# Machine-learning estimates (not calculations)

ML-HSE06 gives O6Sn2Ti (space group P6_3/m, No. 176) an estimated minimum direct band gap of 4.11 eV.
ML-r2SCAN gives LiSrRhH6 (space group F-43m) an estimated minimum direct band gap of 3.60 eV.
ML-r²SCAN+U gives HfO3Pt (space group P2/m, No. 10) an estimated minimum direct band gap of 0.98 eV.
ML-HSE06 predicts that HfLa2PtS5 (space group P-3m1, No. 164) has an estimated minimum direct band gap of 0.94 eV.